Approximate values from a learned model for materials that may not exist (not calculations)

formula  symmetry  system  functional  remark  result
Ru (0001) coating on W-terminated W2B (001)  -  -  ML-r2SCAN+rVV10  this method failed a lab check  work of separation (WoS) 6.14 J m⁻²
RbKLi2S2  P4mm  Sb on S's site, in the growth that favours it most  ML-r2SCAN with HSE06 band edges  further charges may be stable  defect formation energy E^f for a mid-gap Fermi level 1.19 eV
stack of two VOBr2 monolayers  -  -  ML-r2SCAN+rVV10  this method failed a lab check  interlayer separation energy 0.235 J m⁻²
Tl2TeSe2  C2/m  -  ML-r2SCAN+rVV10  -  E_form -0.27 eV atom⁻¹
glassy Si–B–N (10 at.% Si, 76 at.% B and 14 at.% N, density 2.272 g/cm³)  -  -  ML-r2SCAN+rVV10  a learned potential made the glass  elastic modulus 235 GPa
junction between InP and Cd0.625Mg0.375Se grown on ZnTe(001)  -  -  ML-HSE06 + spin-orbit coupling  this method failed a lab check  valence band lineup (InP measured from Cd0.625Mg0.375Se) 0.77 eV
single-layer GaTe in contact with TiTe2  -  -  ML-r2SCAN+rVV10  -  W_ad (unrelaxed) 0.24 J m⁻²
SmGdCl3O  P4/mmm  -  ML-hybrid DFT (HSE06)  4f levels left out  predicted band gap 1.45 eV